Estimates for ideal, clean interfaces

Calculations on Pm-3m SrTl(111) on Pm-3m YPt3(110) with ML-estimated r2SCAN+rVV10 yield an interface separation energy of 3 J/m².

With ML-estimated r2SCAN+rVV10, we obtain for the cubic Ba₃SnO(100)/trigonal MgAl₂C₂(0001) interface (remark: this method failed a lab check: work of separation) an interface separation energy of 0.9 J/m².